| crystal | symmetry | case | method | result |
|---|---|---|---|---|
| NaTaWO6 | R3 | at 300 K | ML-r²SCAN | thermal diffusivity due to phonons 1.72 mm²/s |
| Cs6HgBr6Cl2 | Fm-3m | - | ML-HSE | estimated SOC-corrected minimum direct gap 3.64 eV |
| La3ZrTe4Mo4N12 | P2/m | - | ML-r²SCAN+rVV10 | lowest bare plasma energy over all polarisations 0.18 eV |
| TlFeO(CO3) | No. 19 | - | ML-r²SCAN+U shifted to the HSE06 gap | refractive index along the c axis at 589 nm 2.11 |